# Predictions of a model fitted to DFT for possibly hypothetical materials

We ran ML-r2SCAN meta-GGA on BaSrAg10 (No. 47) and found that its mean acoustic wave velocity is 1.88 km/s. When S3Sr2Pd (Immm) is calculated with ML-r2SCAN meta-GGA, the mean acoustic wave velocity is 3.02 km/s. When PdAg4Au7 (No. 4) is calculated with ML-r2SCAN meta-GGA, the mean acoustic wave velocity is 1.55 km/s. When La4CoCu12 (No. 229) is calculated with ML-r2SCAN meta-GGA, the mean acoustic wave velocity is 1.95 km/s. When Mn2TaHf (P4/mmm) is calculated with ML-r2SCAN meta-GGA, the mean acoustic wave velocity is 3.03 km/s. We ran ML-r2SCAN meta-GGA on Mg3Zr2SnN6 (No. 146) and found that its mean acoustic wave velocity is 5.17 km/s. When Bi3WO6(InO3) (No. 37) is calculated with ML-r2SCAN meta-GGA, the mean acoustic wave velocity is 2.53 km/s. We ran ML-r²SCAN+U on Fe2SO3 (No. 15) and found that its mean acoustic wave velocity is 3.07 km/s. We ran ML-r2SCAN meta-GGA on La5Sc4P12Os6 (No. 119) and found that its mean acoustic wave velocity is 3.09 km/s. When Tb12Nb20CN (No. 162) is calculated with ML-r2SCAN meta-GGA, the mean acoustic wave velocity is 2.24 km/s. When Sr2Er3Ni3PtS9 (P-4n2) is calculated with ML-r2SCAN meta-GGA, the mean acoustic wave velocity is 2.67 km/s. When CeZnPdRh2 (No. 82) is calculated with ML-r2SCAN meta-GGA, the mean acoustic wave velocity is 2.11 km/s. When CuNi2TeO6 (No. 1) is calculated with ML-r²SCAN+U, the mean acoustic wave velocity is 3.63 km/s. When Y2CoPtGa4 (Amm2) is calculated with ML-r2SCAN meta-GGA, the mean acoustic wave velocity is 2.76 km/s. When YRhInGa4 (No. 123) is calculated with ML-r2SCAN meta-GGA, the mean acoustic wave velocity is 2.91 km/s. We ran ML-r2SCAN meta-GGA on Yb2Ni3Pt (Imma) and found that its mean acoustic wave velocity is 2.33 km/s. We ran ML-r2SCAN meta-GGA on WFe2Au (No. 123) and found that its mean acoustic wave velocity is 2.53 km/s. We ran ML-r²SCAN+rVV10 on La2SrBi3 (P-3m1) and found that its mean acoustic wave velocity is 1.74 km/s. When Ti2Zn6Cr4Ir3Pd (No. 123) is calculated with ML-r2SCAN meta-GGA, the mean acoustic wave velocity is 2.98 km/s. We ran ML-r2SCAN meta-GGA on Mg3Ti9CuS19 (No. 182) and found that its mean acoustic wave velocity is 3.69 km/s. We ran ML-r2SCAN meta-GGA on MgRhGe (No. 189) and found that its mean acoustic wave velocity is 3.11 km/s. We ran ML-r2SCAN meta-GGA on VFe2Pt9 (No. 123) and found that its mean acoustic wave velocity is 2.66 km/s. We ran ML-r2SCAN meta-GGA on CaAu8Bi3 (No. 160) and found that its mean acoustic wave velocity is 1.46 km/s. When Y12Fe2Ga3 (No. 139) is calculated with ML-r2SCAN meta-GGA, the mean acoustic wave velocity is 2.67 km/s. When PdRh4Zn3 (No. 87) is calculated with ML-r2SCAN meta-GGA, the mean acoustic wave velocity is 2.92 km/s. We ran ML-r2SCAN meta-GGA on Sr3RuIn3Ge2 (No. 189) and found that its mean acoustic wave velocity is 2.52 km/s. When CaO2 (No. 139) is calculated with ML-r2SCAN meta-GGA, the mean acoustic wave velocity is 4.49 km/s. When GdCo3Ni2 (No. 160) is calculated with ML-r2SCAN meta-GGA, the mean acoustic wave velocity is 2.63 km/s. When K5V3F14 (No. 57) is calculated with ML-r²SCAN+U, the mean acoustic wave velocity is 2.80 km/s. When YLu2Ni3Bi6P3 (No. 164) is calculated with ML-r²SCAN+rVV10, the mean acoustic wave velocity is 1.99 km/s. When Ga2Si2O7 (No. 15) is calculated with ML-r2SCAN meta-GGA, the mean acoustic wave velocity is 4.65 km/s. We ran ML-r2SCAN meta-GGA on SrI2·H2O (No. 62) and found that its mean acoustic wave velocity is 1.67 km/s.